A fitted model's guesses for possibly hypothetical materials (not simulated directly).

1. amorphous SiO2/HfO2 with an oxide layer of 75% Te and 25% Dy: ML-DFT (r2SCAN) (remark: a learned potential made the glass; this method failed a lab check; the HfO2 is largely crystalline) threshold voltage shift ΔV_th -0.692 V
2. TiTaVTe6 [P-421m]: ML-DFT (r2SCAN) estimated E_g 0.00 eV